compound; theory; electron barrier height [eV]
film of V (110) on AlF₃ (101̄0); ML-r²SCAN+rVV10 with HSE06 band edges; 3.5